Machine-learning estimates, not calculations

Task: estimate the surrogate HSE06 result for a complex of the N vacancy and a vacancy on the N site in orthorhombic Si2N2O.
Answer: binding energy with the Fermi level at the valence band's top -2.01 eV